Values estimated by a neural network for known or invented materials

At the ML-r2SCAN+rVV10 level, Fe and Al on each other's sites in FeAl2O4 (space group Fd-3m) (charge: 0) shows a total energy change on exchanging the positions of two nearby atoms of 0.97 eV.

At the ML-r2SCAN level, Sc and Re on each other's sites in ScRe2B4 (space group Immm) (charge: 0) shows a total energy change on exchanging the positions of two nearby atoms of 2.39 eV.

According to ML-r2SCAN+rVV10, Mg/Ga site exchange in ordered Mg11.5Cd0.5Ga7As15 (space group C2/c) (charge: 0) has a total energy change on exchanging the positions of two nearby atoms of 0.35 eV.

According to ML-r2SCAN, Au/Zn site exchange in Zn5AuCa (space group Pnma) (charge: 0) has a total energy change on exchanging the positions of two nearby atoms of 0.10 eV.